Predictions of a model fitted to DFT for possibly hypothetical materials (not first-principles results):

Task: estimate the ML-RPBE result for CuO2Ra(0001) surface (P3_121, #152).
Answer: ΔE_H (RPBE) -1.10 eV

Task: estimate the ML-RPBE result for C2CrFeNi2(2-1-12) surface (P-31m, #162).
Answer: DFT-RPBE HCOO adsorption energy -1.19 eV

Q: What does ML-r²SCAN give for AsBiZn(100) surface (P2_13, #198)?
A: The E_ads of H2O (r2SCAN) is -0.39 eV.

Task: estimate the ML-r²SCAN result for the (0001) surface of SrRu3Sb3 (P63/m).
Answer: F adsorption energy (r2SCAN) -1.68 eV

Task: estimate the ML-r²SCAN result for ScSiW(101) surface (Pnma, #62).
Answer: Cl adsorption energy (r2SCAN) -2.94 eV

Task: estimate the ML-BEEF-vdW, on RPBE's structures result for Ru4ScZr3(310) surface (Im-3m, #229).
Answer: OH adsorption energy (BEEF-vdW) -1.83 eV

Q: What does an ML model of the study of adsorption in HSE06 (starting from r2SCAN's structures) give for S5W(010) surface (Cmcm, #63)?
A: The HSE06-calculated hydrogen adsorption energy ΔE_H is 0.96 eV.

Task: estimate the ML model of the study of adsorption in HSE06 (starting from r2SCAN's structures) result for the (100) surface of YCo4Ge6 (I-42m).
Answer: HSE06-calculated fluorine adsorption energy ΔE_F -1.43 eV

Q: What does ML-RPBE give for Ga2NP6(10-10) surface (P-62m, #189)?
A: The ΔE_H (RPBE) is -0.40 eV.

Task: estimate the ML model of the study of adsorption in HSE06+D4 (starting from r2SCAN+rVV10's structures) result for the (11-22) surface of CuSiAsSe (P-3m1).
Answer: HSE06-D4 adsorption energy of COOH -1.16 eV

Q: What does an ML model of the study of adsorption in HSE06+D4 (starting from r2SCAN's structures) give for Hf3OSc(110) surface (Pm-3m, #221)?
A: The HSE06-D4 adsorption energy of OH is -2.63 eV.

Task: estimate the ML-RPBE result for the (100) surface of TiVB2 (Amm2).
Answer: ΔE_H (RPBE) -0.97 eV

Q: What does an ML model of the study of adsorption in HSE06+D4 (starting from r2SCAN's structures) give for the (221) surface of SrBi2Nb2O9 (Cmc21)?
A: The HSE06-D4 adsorption energy of OH is 1.49 eV.

Task: estimate the ML-RPBE result for Co5Ir6Mn(010) surface (Cmmm, #65).
Answer: ΔE_O (RPBE) 0.17 eV

Q: What does ML-r²SCAN give for Bi4Se5(10-11) surface (P-3m1, #164)?
A: The H adsorption energy (r2SCAN) is 0.26 eV.

Task: estimate the ML-r²SCAN result for GaO4(110) surface (P4/mcc, #124).
Answer: E_ads of OH (r2SCAN) 1.25 eV